# Neural-network predictions for real and hypothetical materials (not first-principles results)

Calculations on the (010) facet of Fe2Ca2O5 (Ima2) (from the bulk band edges) with ML-hybrid DFT (HSE06) yield a VBM depth below vacuum of 6.45 eV.

With ML-DFT (r2SCAN), we obtain for the (01-18) facet of Sn3LaKSe5 (R3m) (from the bulk band edges) a VBM depth below vacuum of 4.21 eV.

With ML-DFT (r2SCAN), we obtain for the (14-50) facet of ScCuO3 (R-3) (from the bulk band edges) a VBM depth below vacuum of 6.62 eV.

Calculations on the (100) facet of IrInS3 (C2/m) (from the bulk band edges) with ML-hybrid DFT (HSE06) yield a VBM depth below vacuum of 5.73 eV.

With ML-hybrid DFT (HSE06), we obtain for the (110) facet of NiCa2Na2H6 (Pnma) (from the bulk band edges) a VBM depth below vacuum of 3.11 eV.

With ML-hybrid DFT (HSE06), we obtain for the (20-1) surface of Y2O3 (C2/m) (from the bulk band edges) a VBM depth below vacuum of 7.30 eV.

Calculations on the (3-1-21) facet of Li2Si5Bi2O14 (R3) (from the bulk band edges) with ML-DFT (r2SCAN) yield a VBM depth below vacuum of 7.03 eV.

Calculations on the (010) facet of Bi2Ag2OF6 (P-1) (from the bulk band edges) with ML-r2SCAN+rVV10 yield a VBM depth below vacuum of 6.23 eV.

Calculations on the (001) facet of CaFe2P4O14 (P-1) (from the bulk band edges) with ML-r2SCAN+U yield a VBM depth below vacuum of 8.20 eV.

With ML-DFT (r2SCAN), we obtain for the (010) facet of TiHf2N4 (P2/c) (from the bulk band edges) a VBM depth below vacuum of 4.83 eV.

Calculations on the (010) facet of CaSO4 (Pmn2_1) (from the bulk band edges) with ML-DFT (r2SCAN) yield a VBM depth below vacuum of 7.91 eV.

With ML-hybrid DFT (HSE06), we obtain for the (100) facet of Dy2Si2O7 (Pnma) (from the bulk band edges) (remark: 4f levels left out) a VBM depth below vacuum of 8.87 eV.

Calculations on the (010) facet of MnC2O4 (P2_1/c) (from the bulk band edges) with ML-hybrid DFT (HSE06) yield a VBM depth below vacuum of 7.47 eV.

With ML-r2SCAN+rVV10, we obtain for the (102) facet of BeHg3Te4 (I-42m) (from the bulk band edges) a VBM depth below vacuum of 5.13 eV.

Calculations on the (001) facet of SnHfO4 (P-1) (from the bulk band edges) with ML-hybrid DFT (HSE06) yield a VBM depth below vacuum of 8.34 eV.

Calculations on the (201) facet of Sr2BN2Cl (Pnma) (from the bulk band edges) with ML-hybrid DFT (HSE06) yield a VBM depth below vacuum of 4.34 eV.

With ML-hybrid DFT (HSE06), we obtain for the (112) facet of Zn2Tl4Cs3HF12 (C2/c) (from the bulk band edges) a VBM depth below vacuum of 6.62 eV.

With ML-DFT (r2SCAN), we obtain for the (110) facet of TaYO4 (I4_1/amd) (from the bulk band edges) a VBM depth below vacuum of 8.12 eV.

With ML-hybrid DFT (HSE06), we obtain for the (100) facet of Si11GeSb9 (Iba2) (from the bulk band edges) a VBM depth below vacuum of 4.94 eV.

With ML-DFT (r2SCAN), we obtain for the (012) facet of MgC2O4 (P-1) (from the bulk band edges) a VBM depth below vacuum of 7.77 eV.

Calculations on the (11-20) facet of In4BiLiS8 (R3m) (from the bulk band edges) with ML-r2SCAN+rVV10 yield a VBM depth below vacuum of 5.91 eV.

With ML-hybrid DFT (HSE06), we obtain for the (001) facet of TlRb3As2 (C2/c) (from the bulk band edges) a VBM depth below vacuum of 2.55 eV.

Calculations on the (101) facet of BaTe3Pt2S (P1) (from the bulk band edges) with ML-hybrid DFT (HSE06) yield a VBM depth below vacuum of 5.12 eV.

Calculations on the (110) facet of CeNaCs2F6 (Fm-3m) (from the bulk band edges) with ML-hybrid DFT (HSE06) yield a VBM depth below vacuum of 5.06 eV.

Calculations on the (101) facet of Bi2OSe2 (P4/nmm) (from the bulk band edges) with ML-hybrid DFT (HSE06) yield a VBM depth below vacuum of 5.26 eV.

Calculations on the (11-20) facet of C13H16N4O7 (R3c) (from the bulk band edges) with ML-DFT (r2SCAN) yield a VBM depth below vacuum of 6.03 eV.

With ML-hybrid DFT (HSE06), we obtain for the (001) facet of Rb2Ge3Se7 (Cmmm) (from the bulk band edges) a VBM depth below vacuum of 5.54 eV.

With ML-DFT (r2SCAN), we obtain for the (100) facet of BeCd2HgTe4 (Pmc2_1) (from the bulk band edges) a VBM depth below vacuum of 5.28 eV.

With ML-DFT (r2SCAN), we obtain for the (11-20) facet of Bi2TeS2 (R-3m) (from the bulk band edges) a VBM depth below vacuum of 5.40 eV.

With ML-DFT (r2SCAN), we obtain for the (131) surface of In2S3 (C2/c) (from the bulk band edges) a VBM depth below vacuum of 6.40 eV.

Calculations on the (011) facet of GaAsO4 (Pnma) (from the bulk band edges) with ML-r2SCAN+U yield a VBM depth below vacuum of 9.03 eV.

Calculations on the (001) facet of MgYLuS4 (Imma) (from the bulk band edges) with ML-hybrid DFT (HSE06) yield a VBM depth below vacuum of 6.50 eV.